Approximate values from a learned model (not first-principles results):

We ran ML-r2SCAN on PuTh2O6 in Pbcn, orthorhombic (300 K) and found that its kL (no isotope scattering) is 5 W/mK.

When Cr2Sr3TeO9 in P6_3/mmc, hexagonal (300 K) is calculated with ML-r2SCAN+U, the kL (no isotope scattering) is 2.4 W/mK.

When Ce3ZnCo2C6O18 in P-1, triclinic (300 K) is calculated with ML-r2SCAN+U, the kL (no isotope scattering) is 2.5 W/mK.

When HfScLiS4 in Imma, orthorhombic (300 K) is calculated with ML-r2SCAN+rVV10, the kL (no isotope scattering) is 6 W/mK.

When In2Sr5Se6 in R-3m, rhombohedral is calculated with ML-r2SCAN+rVV10, the isotope-pure κph at room temperature, averaged over directions (BTE, r2SCAN) is 2.3 W/mK.

We ran ML-r2SCAN on In2K4O5 in P2_1/c, monoclinic (300 K) and found that its kL (no isotope scattering) is 1.3 W/mK.

When CrY2O2S2 in P-1, triclinic (300 K) is calculated with ML-r2SCAN, the kL (no isotope scattering) is 5 W/mK.

When rubidium metatitanate (Rb2TiO3) in C2/m, monoclinic (temperature: 300) is calculated with ML-r2SCAN+rVV10, the isotope-pure κph at room temperature, averaged over directions (BTE, r2SCAN) is 1.4 W/mK.